A fitted model's guesses for known or invented materials (not simulated directly)

We ran ML-r2SCAN with HSE06's shift on amorphous Ge57Sb26Te17 (remark: a learned potential made the glass; this method failed a lab check) and found that its estimated Tauc optical gap is 0.27 eV.
When a (110)-oriented surface of Mg₄O₁₆S₃Te (No. 5) is calculated with ML-r2SCAN meta-GGA, the surface energy per unit area is 0.53 J/m^2.
We ran ML-r2SCAN+rVV10 with HSE06 band edges on a mercury vacancy (V_Hg) in Ca₂HgTe₃ (No. 9) (at the chemical potential limit most favorable to the defect) (remark: further charges may be stable) and found that its defect formation energy with EF halfway between the VBM and CBM is 1.47 eV.
We ran ML-r2SCAN with hybrid band edges on the a-Nb₀.₅Zr₀.₅O₁.₆₄N₀.₄₁/monolayer MoTe₂ heterojunction (remark: a learned potential made the glass; this method failed a lab check) and found that its CBO (barrier for electrons) is 0.06 eV.